Machine-learning estimates, not calculations

With surrogate r²SCAN+rVV10, we obtain for Cu2GeTe3(101) [Imm2]/Sc2O2S(0001) [P63/mmc] (remark: this method failed a lab check: work of separation) a work of separation (WoS) of 0.55 J/m^2. Calculations on Pt(100) [Fm-3m]/HfC(100) [Fm-3m] with surrogate r²SCAN+rVV10 yield a work of separation (WoS) of 4.01 J/m^2. With surrogate r²SCAN+rVV10, we obtain for a film of NiAl(110) on LiTaO3(10−10) (lithium niobate structure) (remark: this method failed a lab check: a work of adhesion's change between two substrates) an interfacial cleavage energy of 1.02 J/m^2. Calculations on YIr2(111) [Fd-3m]/CuAu(110) [P4/mmm] with surrogate r²SCAN+rVV10 yield a work of separation (WoS) of 3.11 J/m^2. Calculations on GaAs(111)B [F-43m]/KTbS2(0001) [R-3m] with surrogate r²SCAN+rVV10 yield a work of separation (WoS) of 0.74 J/m^2. With surrogate r²SCAN+rVV10, we obtain for ZrRu(100) [Pm-3m]/BaPd(010) [Cmcm] a work of separation (WoS) of 2.24 J/m^2. With surrogate r²SCAN+rVV10, we obtain for NaBr(100) [Fm-3m]/SrBr2(001) [P4/n] a work of separation (WoS) of 0.27 J/m^2. Calculations on Ir(111) [Fm-3m]/Sr2Si(010) [Pnma] with surrogate r²SCAN+rVV10 (remark: this method failed a lab check: work of separation) yield a work of separation (WoS) of 3.37 J/m^2. Calculations on P63/mmc Lu(10-11) on P63/mmc PdTe(10-11) with surrogate r²SCAN+rVV10 yield a work of separation (WoS) of 3.44 J/m^2. With surrogate r²SCAN+rVV10, we obtain for Fm-3m Pd(111) on Im-3m Nb(110) a work of separation (WoS) of 5.04 J/m^2. With surrogate r²SCAN+rVV10, we obtain for Cu(111) [Fm-3m]/Ca3SiO(001) [Pnma] (remark: this method failed a lab check: work of separation) a work of separation (WoS) of 1.43 J/m^2. With surrogate r²SCAN+rVV10, we obtain for BaNbO3(100) [Pm-3m]/RuAl(110) [Pm-3m] a work of separation (WoS) of 2.42 J/m^2.